{"formula": "alpha-BiTaO4", "case": "titanium atom occupying a tantalum lattice site", "xc": "an ML model of the study of a defect (r2SCAN, against HSE06's band edges)", "remark": "further charges may be stable", "ΔE_f of the defect at midgap under optimal growth conditions for its formation [eV]": 0.15}
{"formula": "AgZnAlF6", "sg": "P-31c", "case": "strontium atom occupying a silver lattice site, at the defect's most favorable μ limit", "xc": "ML-r2SCAN with HSE06 band edges", "remark": "further charges may be stable", "energy of defect formation with the Fermi level at the gap centre [eV]": 1.46}
{"formula": "KN3O4", "sg": "P2_1/c", "case": "nitrogen vacancy, at the defect's most favorable μ limit", "xc": "ML-r2SCAN with HSE06 band edges", "remark": "further charges may be stable", "energy of defect formation with the Fermi level at the gap centre [eV]": 1.31}
{"formula": "SrAgScSe3", "sg": "P2_1/m", "case": "lanthanum atom occupying a strontium lattice site, at the defect's most favorable μ limit", "xc": "ML-r2SCAN with HSE06 band edges", "remark": "further charges may be stable", "energy of defect formation with the Fermi level at the gap centre [eV]": 0.50}
{"formula": "SrSO3", "sg": "Pnma", "case": "nitrogen atom occupying an oxygen lattice site, at the defect's most favorable μ limit", "xc": "ML-r2SCAN with HSE06 band edges", "remark": "further charges may be stable", "energy of defect formation with the Fermi level at the gap centre [eV]": 2.36}
{"formula": "Mg2CdSeS2", "sg": "Cmc2_1", "case": "carbon atom occupying a sulfur lattice site", "xc": "an ML model of the study of a defect (r2SCAN+rVV10, against HSE06's band edges)", "remark": "further charges may be stable", "ΔE_f of the defect at midgap under optimal growth conditions for its formation [eV]": 4.48}
{"formula": "ordered In0.25Al0.75N", "sg": "Cm", "case": "vanadium atom occupying an indium lattice site", "xc": "an ML model of the study of a defect (r2SCAN, against HSE06's band edges)", "remark": "further charges may be stable", "ΔE_f of the defect at midgap under optimal growth conditions for its formation [eV]": 0.04}
{"formula": "AlN", "sg": "P6_3mc", "case": "oxygen atom occupying a nitrogen lattice site, at the defect's most favorable μ limit", "xc": "ML-r2SCAN with HSE06 band edges", "remark": "further charges may be stable", "energy of defect formation with the Fermi level at the gap centre [eV]": -0.31}